Estimates, from a fitted model

ML-estimated atomic volume [Å³ per atom]
CuSrSeH: 18.09
NdRbSiS4: 26.1
OsBi: 20.8
BaCu1.51In0.49P2: 20.9
Zr3P: 19.79
CoAg3PCO7: 12.31
Cl2O3F6: 14.85
BiCoI6: 39.1